## NiCu3Ge2 (Pnma)
ML-r2SCAN results
elastic constant C13: 105 GPa

## Hf6Sr2O13 (C2/m)
ML-r2SCAN+U results
elastic constant C13: 78 GPa

## CdNa2SiO4 (I-4)
ML-r2SCAN results
elastic constant C13: 62 GPa

## Ni3As2Se8 (P-3m1)
ML-r2SCAN+rVV10 results
elastic constant C13: 18 GPa